Estimates, from a fitted model

# ML-estimated modulus of rigidity [GPa]; ML-estimated thermal conductivity k [W m⁻¹ K⁻¹]; ML-estimated bulk modulus K [gigapascals]; ML-estimated volume per atom [Å³ per atom]
TlCuAlSe3, 17.3, 0.65, 35.2, 24.3
Mg1.95Cd0.05Si0.44Sn0.55Bi0.01, 37.6, 3.11, 47.0, 23.9
Sn2Ni [I4/mcm, tetragonal], 39.5, 47.6, 98, 19.14
YB2S2, 52, 16.7, 74, 15.73
Ti2AlC0.2N0.8, 118, 25.8, 168, 13.11
SiRh2N, 101, 19.0, 229, 11.67
Li(MnB)2, 83, 15.9, 98, 9.97
YbAg3C3N4, 13.5, 1.83, 39.4, 16.84
InSnFeO5 [P2/m, monoclinic], 74, 7.2, 183, 11.97
CrFe3P4, 124, 8.1, 174, 12.00
PO, 11.4, 7.7, 12.5, 16.57
CrInCo2, 61, 12.3, 166, 13.51
NaZn2F5, 28.2, 2.82, 62, 11.99
V2GaN, 98, 20.6, 192, 11.67
Mn3Sb2, 24.6, 2.77, 43.3, 19.58
Ti4AlP3, 90, 7.6, 148, 14.99
MgB1.87C0.13, 118, 59, 143, 9.65
ZrNiF6, 25.4, 2.98, 12.8, 14.45